Estimates for ideal, clean interfaces

We ran surrogate r²SCAN+rVV10 on TiSe(10-10) [P6₃/mmc] covered by TiTc(110) [Pm-3m] and found that its interfacial work of separation is 2.72 J/m2.
We ran surrogate r²SCAN+rVV10 on AlN(10-10) [P6₃mc] covered by VTc(100) [Pm-3m] (remark: this method failed a lab check: work of separation) and found that its interfacial work of separation is 2.77 J/m2.
We ran surrogate r²SCAN+rVV10 on YTaO₄(11-1) [P2/c] covered by Pt₃Ge₂(001) [Pnma] (remark: this method failed a lab check: work of separation) and found that its interfacial work of separation is 0.5 J/m2.
We ran surrogate r²SCAN+rVV10 on BaHfN₂(001) [P4/nmm] covered by Cu₃Al(021) [Pmmn] (remark: this method failed a lab check: work of separation) and found that its interfacial work of separation is 1.53 J/m2.
When AlGaN₂(010) [Pmc2₁] [wurtzite (10-10)] covered by Ga₂O₃(10-11) [R-3c] is calculated with surrogate r²SCAN+rVV10, the interfacial work of separation is 1.86 J/m2.
We ran surrogate r²SCAN+rVV10 on SrSnO₃(010) [Pnma] covered by FeRh(100) [Pm-3m] (remark: this method failed a lab check: work of separation) and found that its interfacial work of separation is 3.31 J/m2.
When RuB₂(110) [Pmmn] covered by PdSi(111) [Pnma] is calculated with surrogate r²SCAN+rVV10, the interfacial work of separation is 3.11 J/m2.
We ran surrogate r²SCAN+rVV10 on ScGe(111) [Cmcm] covered by HfB₂(10-11) [P6/mmm] and found that its interfacial work of separation is 2.4 J/m2.